crystal & space group & case & theory & result \\
\hline
Al$_2$BiSn & P4/mmm & - & ML-r2SCAN+rVV10 & formation energy 0.26 eV atom⁻¹ \\
IrAg$_2$In$_4$Zr$_3$Y$_2$ & Pmm2 & - & ML-DFT-r2SCAN & formation energy -0.51 eV atom⁻¹ \\
GaAu$_8$Y$_2$ & Immm & - & ML-DFT-r2SCAN & G 25.9 GPa \\
Ce$_5$As$_4$Se & Immm & (010) surface & ML-r2SCAN+rVV10 & specific surface energy 0.86 J/m^2 \\